* I4/mcm Mo5Si3(101) on P21/m ZrS3(001): ML-r2SCAN+rVV10 with HSE06 band edges (remark: this method failed a lab check) electron Schottky barrier 0.2 eV
* Li2SrSiSe4 (I-42m): ML-r2SCAN+rVV10 heat of formation -1.4 eV per atom
* La/ZnO (0001): ML-r2SCAN meta-GGA γ_int -7.1 J m⁻²
* Nb₃AsN (Cmcm, no. 63): ML-r2SCAN meta-GGA unscreened plasma frequency 3.9 eV
* KMgAs(1 0 1) (Pnma, no. 62): ML-r2SCAN meta-GGA valence band maximum below the vacuum level 2.5 eV
* Li₂ZrSe₂S (C2/c, no. 15): ML-r2SCAN+rVV10 effective mass of electrons 0.7 m0
* glassy In₄₈Sb₃₇Ge₁₅: ML-r2SCAN+rVV10 (remark: a learned potential made the glass) modulus of elasticity in tension 43 GPa
* CrP₂/GaN (000-1): ML-r2SCAN with HSE06 band edges (remark: this method failed a lab check) electron Schottky barrier 0.5 eV
* film of Ru (0001) on olivine-type BeAl₂O₄ (101): ML-r2SCAN+rVV10 with HSE06 band edges electron Schottky barrier 4.7 eV
* LiZr₂Ge₂ (P4/mbm, no. 127): ML-r2SCAN meta-GGA incompressibility 109 GPa
* YB₃W₂O₁₂ (P4₂/mnm, no. 136), neutral tungsten vacancy (VW), W-rich chemical potentials: ML-r2SCAN+U defect formation energy 14.7 eV
* Sc₂ZrC₂(10-14) (P-3m1, no. 164): ML-r2SCAN+rVV10 work function Φ 3.3 eV
* AgPb/a-HfO₂ gate stack: ML-r2SCAN meta-GGA (remark: a learned potential made the glass; this method failed a lab check) effective work function of the metal on the dielectric 4.1 eV
* germanium arsenide(11-20) (R3m, no. 160): ML-GGA-PBEsol surface energy γ 1.0 J m⁻²
* Zn₃CrN₄ (Pmn2₁, no. 31), zinc vacancy diffusion, ion charge: 2, path: the easiest: ML-r2SCAN on a learned potential's paths barrier height for migration 1.2 eV
* Ba₀.₅Sr₀.₅Hf₀.₂₅Sn₀.₇₅O₃/Sr₀.₅Pb₀.₅TiO₃ heterostructure grown on KNbO₃(001): an ML model of a dielectric-dependent hybrid+SOC (remark: this method failed a lab check) valence band offset of Ba₀.₅Sr₀.₅Hf₀.₂₅Sn₀.₇₅O₃ with respect to Sr₀.₅Pb₀.₅TiO₃ -1.6 eV
* marcasite-type CuSe₂ (101)/tetragonal Bi₂O₂Se (103) interface: ML-r2SCAN+rVV10 (remark: this method failed a lab check) separation work 0.5 J m⁻²
* film of Sr (001) on rock salt-type CaO (110): ML-r2SCAN+rVV10 with HSE06 band edges electron Schottky barrier 1.1 eV
* BiNb2O7 (P1): ML-HSE06 hybrid DFT estimated bandgap energy 2.4 eV
* Ba3TeSe2 (P-3m1): ML-HSEsol ε∞ 4.9
* MgZn₂Pt₅Au₃ (Cmc2₁, no. 36): ML-r2SCAN meta-GGA heat of formation -0.4 eV per atom
* GaHf₆N₃(1 1 0) (P2₁/m, no. 11): ML-GGA-PBEsol surface energy γ 1.9 J m⁻²
* monolayer PtS2 on AuAl2(111): ML-r2SCAN+rVV10 with HSE06 band edges (remark: this method failed a lab check) electron Schottky barrier 1.0 eV
* Zr₅Mn₄Au (P4/mmm, no. 123): ML-r2SCAN meta-GGA estimated bandgap energy 0.0 eV